Surrogate-model predictions

[ML-r2SCAN+rVV10] Fm-3m Pt(111) on P63mc MgTe(11-20) (remark: this method failed a lab check: work of separation): work of separation = 1.73 J/m²
[ML-r2SCAN+rVV10] P6̄m2 WC(101̄1)/Pnma GeSe(100) (remark: this method failed a lab check: work of separation): work of separation = 2.26 J/m²
[ML-r2SCAN+rVV10] I4/mmm In(001)/Pnma P₂O₅(100) (remark: this method failed a lab check: work of separation): work of separation = 0.24 J/m²
[ML-r2SCAN+rVV10] P6₃/mmc Hf₃Al₃C₅(0001)/Im3̄m Li(110): work of separation = 1.83 J/m²
[ML-r2SCAN+rVV10] P3₁21 Te(101̄0)/F4̄3m CuI(100): work of separation = 0.33 J/m²
[ML-r2SCAN+rVV10] Cmc2₁ Ag₅SbS₄(010)/P2₁/c Ba₂Bi₂O₅(101̄): work of separation = 0.43 J/m²
[ML-r2SCAN+rVV10] P1̄ Ca₂V₂O₇(001)/Fm3̄m K₂S(111): work of separation = 0.47 J/m²
[ML-r2SCAN+rVV10] P6/mmm CoSn(202̄1)/Pm3̄m AuZn(110): work of separation = 2.04 J/m²
[ML-r2SCAN+rVV10] Pm-3m MgAg(111) on Pca21 CoAsS(010) (remark: this method failed a lab check: work of separation): work of separation = 1.46 J/m²
[ML-r2SCAN+rVV10] I4₁/amd Sn(100)/P6̄2m Pd₂Ge(112̄1): work of separation = 1.7 J/m²
[ML-r2SCAN+rVV10] I4/mmm In(001) on C2/m Sc2Si2O7(010) (remark: this method failed a lab check: work of separation): work of separation = 0.69 J/m²
[ML-r2SCAN+rVV10] Pb(001) on Mo-ended Mo2B(001) (CuAl2 structure) (remark: this method has passed no lab check, and failed one on pairs that react): work of separation = 2.15 J/m²